Surrogate-model predictions

| Formula | Functional | Remark | Work per unit area to separate the interface into two free surfaces [J m⁻²] |
|---|---|---|---|
| cubic ZrRh₃ (111) deposited on orthorhombic IrSi (010) | estimated r2SCAN+rVV10 | - | 4.3 |
| orthorhombic Nb₂B₃ (010) deposited on CsCl-type PrHg (110) | estimated r2SCAN+rVV10 | - | 2.7 |
| P63/mmc TaS2(0001) on P63/mmc Er(0001) | estimated r2SCAN+rVV10 | - | 3.25 |
| tetragonal SnO (001) deposited on orthorhombic PtGeSe (100) | estimated r2SCAN+rVV10 | - | 0.56 |
| C2/m NbTe2(10-1) on I4/m Hf5Te4(110) | estimated r2SCAN+rVV10 | - | 0.75 |
| P4/nmm InBi(001) on I4/mmm OsAl2(001) | estimated r2SCAN+rVV10 | this method failed a lab check: work of separation | 1.09 |
| rhombohedral Zr₃O (0001) deposited on bcc Na (100) | estimated r2SCAN+rVV10 | - | 1.18 |
| hexagonal Hf (10-10) deposited on cubic ScS (100) | estimated r2SCAN+rVV10 | - | 1.92 |